Rough figures, taken from calculations and perturbed at random

| formula | space group | system | method | remark | result |
|---|---|---|---|---|---|
| o-HfO2 | Pca21 | W_Hf substitution | approximate HSE06 | some electrons of W_Hf(-4) may be the host's own | -3/-4 charge-state transition energy above the VBM 5.29 eV |
| 4H-SiC | - | Ge_Si-C_i complex | approximate HSE06 | - | 0/-1 level relative to the VBM 2.55 eV |